Estimates, from a fitted model

# ML-estimated energy of formation [eV/at.]
TiCdS<sub>3</sub> | -1.1
Tl<sub>3</sub>AsS<sub>3</sub>Se (No. 36) | -0.28
Ba<sub>7</sub>Li<sub>2</sub>Si<sub>4</sub> | -0.41
LaSeBr | -2.3
YSb<sub>2</sub> | -0.9
MgBi | -0.27
TaAlS<sub>2</sub> | -1.1
SrSeS3 (P21/m) | -1.0
Ti0.9384Co0.0816S2 (P-3m1) | -1.4
H3WN3 | -0.15
BaGa<sub>2</sub>O<sub>4</sub> (barium gallate) (No. 173) | -2.6
CuAl<sub>0.8</sub>Cr<sub>0.2</sub>O<sub>2</sub> | -2.2
Ag<sub>2</sub>Sb<sub>3</sub>F<sub>15</sub> | -2.1
SiAu | -0.05
Ca<sub>0.7</sub>Eu<sub>0.3</sub>Cl<sub>2</sub> | -2.7
Sc<sub>9</sub>VIr<sub>10</sub> | -0.9